| formula | method | remark | result |
|---|---|---|---|
| β-Al0.5In0.5GaO3/β-Ga2O3 on β-Al0.75Ga1.25O3(001) | an ML model of a dielectric-dependent hybrid+SOC | this method failed a lab check | conduction band lineup (β-Ga$_2$O$_3$ measured from β-Al$_{0.5}$In$_{0.5}$GaO$_3$) 0.12 eV |
| Sr0.5Ca0.5TiO3/SrTiO3 on GdScO3(001) | an ML model of a dielectric-dependent hybrid+SOC | this method failed a lab check | conduction band lineup (SrTiO$_3$ measured from Sr$_{0.5}$Ca$_{0.5}$TiO$_3$) -0.08 eV |
| junction between lead titanate and BaZr₀.₂₅Ti₀.₇₅O₃, (001) orientation, at the in-plane lattice constant of BiAl₀.₇₅Sc₀.₂₅O₃ | an ML model of a dielectric-dependent hybrid+SOC | this method failed a lab check | conduction band lineup (BaZr$_{0.25}$Ti$_{0.75}$O$_3$ measured from PbTiO$_3$) -0.16 eV |
| KTaO$_3$–SrZr$_x$Hf$_{1-x}$O$_3$ (x = 0.75) heterointerface on Ca$_{0.5}$Pb$_{0.5}$SnO$_3$(001) | an ML model of a dielectric-dependent hybrid+SOC | this method failed a lab check | conduction band lineup (SrZr$_{0.75}$Hf$_{0.25}$O$_3$ measured from KTaO$_3$) 1.96 eV |
| La$_x$Bi$_{1-x}$ScO$_3$ (x = 0.5)–BaTiO$_3$ heterointerface on Ba$_{0.5}$Pb$_{0.5}$ZrO$_3$(001) | an ML model of a dielectric-dependent hybrid+SOC | this method failed a lab check | conduction band lineup (BaTiO$_3$ measured from La$_{0.5}$Bi$_{0.5}$ScO$_3$) -1.19 eV |
| β-AlGaO3/β-In0.25Ga1.75O3 on β-Al1.25In0.5Ga0.25O3(−201) | an ML model of a dielectric-dependent hybrid+SOC | this method failed a lab check | conduction band lineup (β-In$_{0.25}$Ga$_{1.75}$O$_3$ measured from β-AlGaO$_3$) -0.82 eV |
| β-Al$_{0.25}$In$_{0.5}$Ga$_{1.25}$O$_3$–β-AlGaO$_3$ heterointerface on β-Al$_{0.5}$Ga$_{1.5}$O$_3$(010) | an ML model of a dielectric-dependent hybrid+SOC | this method failed a lab check | conduction band lineup (β-AlGaO$_3$ measured from β-Al$_{0.25}$In$_{0.5}$Ga$_{1.25}$O$_3$) 1.49 eV |
| Sr$_{0.5}$Pb$_{0.5}$Zr$_{0.75}$Ti$_{0.25}$O$_3$–La$_x$Y$_{1-x}$LuO$_3$ (x = 0.5) heterointerface on Sr$_{0.5}$Pb$_{0.5}$ZrO$_3$(001) | an ML model of a dielectric-dependent hybrid+SOC | this method failed a lab check | conduction band lineup (La$_{0.5}$Y$_{0.5}$LuO$_3$ measured from Sr$_{0.5}$Pb$_{0.5}$Zr$_{0.75}$Ti$_{0.25}$O$_3$) 2.71 eV |